Learned estimates of DFT results (not calculations).

ML-DFT-HSE06 predicts that Li on the Zn site in Hg1 Se3 Zn2 in #9 (remark: further charges may be stable) has a transition level ε(-1/0) measured from the VBM of 0.01 eV.

ML-r2SCAN+rVV10 predicts that melt-quenched amorphous SiScPO$_{x}$ (Si:Sc:P = 52:31:17) (remark: a learned potential made the glass) has a Young's modulus of elasticity of 70 GPa.

ML-r2SCAN+U predicts that langbeinite-type K$_{2}$Be$_{3}$Mn$_{2}$F$_{12}$ has an enthalpy of formation of -3.30 eV/atom.

ML-DFT-r2SCAN gives Ac1 Ga3 H11 Rb1 in #63 a compression modulus of 14.4 GPa.